Machine-learning estimates, not calculations

According to ML-predicted r2SCAN+rVV10, Pm-3m YAg(100) on Fm-3m DyH2(110) has a work of separation of 1.71 J/m².
At the ML-predicted r2SCAN+rVV10 level, face-centered cubic Rh (100) deposited on tetragonal Rb2CaH4 (001) (remark: this method failed a lab check: work of separation) shows a work of separation of 1.15 J/m².
At the ML-predicted r2SCAN+rVV10 level, orthorhombic NiSi (111) deposited on cubic LaNi2 (110) shows a work of separation of 3.64 J/m².
According to ML-predicted r2SCAN+rVV10, orthorhombic ScGe (111) deposited on orthorhombic Cu3Ge (001) has a work of separation of 2.06 J/m².
At the ML-predicted r2SCAN+rVV10 level, trigonal Zr5Te6 (10-10) deposited on orthorhombic PtSi (011) shows a work of separation of 1.41 J/m².
According to ML-predicted r2SCAN+rVV10, TiAl3-type NbGa3 (101) deposited on PuBr3-type DyCl3 (001) (remark: this method failed a lab check: work of separation) has a work of separation of 0.63 J/m².
At the ML-predicted r2SCAN+rVV10 level, orthorhombic TiSi (001) deposited on TiO2 (101) (I4_1/amd) (remark: this method failed a lab check: work of separation) shows a work of separation of 1.07 J/m².
At the ML-predicted r2SCAN+rVV10 level, orthorhombic BaPdS2 (110) deposited on orthorhombic SrN6 (001) shows a work of separation of 0.33 J/m².
At the ML-predicted r2SCAN+rVV10 level, hexagonal ZrNi3 (0001) deposited on orthorhombic Ag3Sn (100) shows a work of separation of 2.67 J/m².
At the ML-predicted r2SCAN+rVV10 level, P63/mmc Mo2GaC(0001) on P6322 BaAl2O4(0001) (remark: this method failed a lab check: work of separation) shows a work of separation of 2.73 J/m².
At the ML-predicted r2SCAN+rVV10 level, Pmmn Cu3Ge(001) on P4/mmm MnPt(110) shows a work of separation of 2.92 J/m².
At the ML-predicted r2SCAN+rVV10 level, orthorhombic SrSn (111) deposited on orthorhombic CaSnO3 (100) (remark: this method failed a lab check: work of separation) shows a work of separation of 1.61 J/m².
According to ML-predicted r2SCAN+rVV10, cubic LuMg (100) deposited on cubic GaP (100) (remark: this method failed a lab check: work of separation) has a work of separation of 4.02 J/m².
At the ML-predicted r2SCAN+rVV10 level, rhombohedral perovskite LaCuO3 (11-20) deposited on W5Si3-type V5Si3 (110) shows a work of separation of 4.81 J/m².
At the ML-predicted r2SCAN+rVV10 level, hexagonal Zr (10-10) deposited on orthorhombic Ru2Si (100) shows a work of separation of 5.57 J/m².
At the ML-predicted r2SCAN+rVV10 level, cubic TiIr3 (100) deposited on tetragonal Sn (101) shows a work of separation of 3.55 J/m².
According to ML-predicted r2SCAN+rVV10, orthorhombic Rb2PtS2 (001) deposited on tetragonal Ba4Sb2O (001) has a work of separation of 0.53 J/m².
At the ML-predicted r2SCAN+rVV10 level, K(110) on YSi(010) (CrB structure) (remark: this method has passed no lab check, and failed one on pairs that react) shows a work of separation of 0.56 J/m².
At the ML-predicted r2SCAN+rVV10 level, hexagonal TiB2 (10-11) deposited on cubic Nb3Pt (110) shows a work of separation of 4.48 J/m².
According to ML-predicted r2SCAN+rVV10, orthorhombic Ir2Si (001) deposited on D0a Cu3Al (021) has a work of separation of 4.01 J/m².
At the ML-predicted r2SCAN+rVV10 level, orthorhombic Cs2P3 (001) deposited on cubic BAs (110) shows a work of separation of 0.3 J/m².
According to ML-predicted r2SCAN+rVV10, hexagonal TaS2 (0001) deposited on hexagonal Hf2S (10-10) has a work of separation of 1.57 J/m².
According to ML-predicted r2SCAN+rVV10, hexagonal MoN (10-10) deposited on β-Co (100) has a work of separation of 4.04 J/m².
At the ML-predicted r2SCAN+rVV10 level, trigonal CaMg2Bi2 (10-11) deposited on rhombohedral Bi2Se3 (0001) shows a work of separation of 0.34 J/m².